To the reader: each result here is what a machine-learned model estimates the named functional would give, not a calculation or measurement. Some random noise has been added.

ML-estimated HSE06 predicts the pair binding strength (energy by which the neutral pair lies below its separate neutral constituents) for a defect pair in rutile TiO2 with H occupying one O site next to the Al_i defect to be about 1.4 eV.
In this work, the interfacial segregation energy for a substitutional P atom at the interface of Ge(001) with an overlayer of Hf2Si (CuAl2 type) (remark: an idealized interface) at the ML-estimated r2SCAN level is -1.9 eV.
At the ML-estimated r2SCAN level, the segregation energy for the Mg/SiGe(001) interface with P substituting for Si (remark: an idealized interface) is -3.1 eV.
When the 1NN complex of Bi substituting for Si with Br on the Si sublattice in SiGe, ordered as zinc blende (the real alloy is random) (remark: all defects neutral) is treated with ML-estimated HSE06, the binding energy is 0.85 eV.
This section concerns As on a host lattice site at the interface that Si(001) forms with Zn (remark: an idealized interface), whose energy of segregation (dopant at the optimal interface site minus dopant in the semiconductor) in ML-estimated r2SCAN is -0.52 eV.
Density functional theory with ML-estimated r2SCAN+rVV10 puts the film-substrate work of separation (including relaxation, with the impurity remaining on the surface where it is more stable) for the Fe(110)/BaO-ended BaSnO3(001) (cubic perovskite structure) stack with 13.8 atoms of Zr per square nanometre between the layers (remark: this method failed a lab check: a work of adhesion's change between two substrates) at 1.72 J/m2.
As for In at a site normally held by Si located at the SiGe(110)/Ni (fcc) boundary (remark: an idealized interface), the energy of segregation (dopant at the optimal interface site minus dopant in the semiconductor) with ML-estimated r2SCAN comes out at -0.8 eV.
